Neural-network predictions:

## Na2W2O7 (space group P-1)
ML-r²SCAN results
electron effective mass m*: 5.8 m_e

## scheelite-type SrCrO4
ML-r2SCAN+U results
electron effective mass m*: 3.1 m_e

## Cs2Tm2B2TeO10 (space group P21/c)
ML-r²SCAN results
electron effective mass m*: 0.71 m_e

## ZnNiP2S6 (space group P21/m)
ML-r2SCAN+rVV10 results
electron effective mass m*: 7.1 m_e

## C12H10Cl2Bi2S2 (space group Cc)
ML-r2SCAN+rVV10 results
electron effective mass m*: 2.42 m_e

## TlLiMnTe2 (space group P3m1)
ML-r2SCAN+rVV10 results
electron effective mass m*: 1.55 m_e

## C24H46Cl2Si2Pd (space group P-1)
ML-r2SCAN+rVV10 results
electron effective mass m*: 11.9 m_e

## Rb2CuCdF6 (space group P4/mmm)
ML-r²SCAN results
electron effective mass m*: 3.0 m_e